Estimates for ideal, clean interfaces

Formula & Functional & Remark & Work per unit area to separate the interface into two free surfaces [J/m²] \\
\hline
HgPo (100) covered by HfMo$_2$ (110) & ML-predicted r²SCAN+rVV10 & - & 2.9 \\
SrZn$_2$P$_2$ (0001) covered by hexagonal CdS (0001)A & ML-predicted r²SCAN+rVV10 & - & 0.73 \\
PdSi (111) covered by ThNi$_2$ (10$\bar{1}$0) & ML-predicted r²SCAN+rVV10 & - & 4.49 \\
LuRh$_2$ (100) covered by TiSi (110) & ML-predicted r²SCAN+rVV10 & - & 3.65 \\
Fm-3m Ca(100) on P4/mmm MnPt(110) & ML-predicted r²SCAN+rVV10 & - & 2.53 \\
Pm-3m ThRh3(111) on R-3c InF3(01-12) & ML-predicted r²SCAN+rVV10 & this method failed a lab check: work of separation & 1.79 \\
Pa-3 SrN2O6(100) on Fm-3m HgF2(100) & ML-predicted r²SCAN+rVV10 & - & 0.72 \\
ZnGeN$_2$ (100) covered by Sm (0001) & ML-predicted r²SCAN+rVV10 & this method failed a lab check: work of separation & 2.89 \\
monoclinic MoTe$_2$ (001) covered by ZrTe$_2$ (0001) & ML-predicted r²SCAN+rVV10 & - & 0.3 \\
C2/m Nb6C5(11-1) on C2/m CuAl(001) & ML-predicted r²SCAN+rVV10 & - & 3.32 \\
NaHoS$_2$ (0001) covered by TeO$_2$ (110) & ML-predicted r²SCAN+rVV10 & - & 0.93 \\
CuAu$_3$ (110) covered by SrPd$_2$ (100) & ML-predicted r²SCAN+rVV10 & - & 2.8 \\